Surrogate-model predictions

fluorite CaF2, V_Ca vacancy beside substitutional Ge on the Ca sublattice / ML-estimated HSE06 (remark: shallow levels aren't counted) / transition level above valence band (0/-2) 5.54 eV
4H-SiC in P63mc, defect pair of a vanadium atom occupying a silicon lattice site and a vanadium atom occupying a silicon lattice site / ML-estimated HSE06 / binding energy (positive if they attract) (vanadium_Si(-1) + vanadium_Si(0) → vanadium_Si–vanadium_Si(-1)) 0.41 eV
crystalline InGaZnO4, with Ga and Zn ordered in rows, -1 state of interstitial P / estimated r2SCAN / hopping barrier for long-range diffusion 0.97 eV
Cu2O, B_int carrying total charge +1, cuprite / ML-predicted r2SCAN / diffusion barrier 0.96 eV